Estimated by a model fitted to DFT

ML-predicted HSE run on β-gallia, Y–I defect pair (Y_Ga–I_O) (remark: shallow levels aren't counted) finished: E(4+/3+) - E_VBM = 0.45 eV
ML-predicted HSE run on wurtzite gallium(III) nitride (P63mc, no. 186), Hf–Cd defect pair (Hf_Ga–Cd_Ga) (remark: shallow levels aren't counted) finished: E(1+/0) - E_VBM = 0.07 eV
estimated HSE run on 4H-carborundum, Sr–Si defect pair (Sr_Si–Si_C) (remark: shallow levels aren't counted) finished: E(1-/2-) - E_VBM = 2.24 eV
ML-estimated HSE run on wurtzite AlN (P63mc), Lu on Al's site next to interstitial N (remark: shallow levels aren't counted) finished: E(2+/1+) - E_VBM = 0.6 eV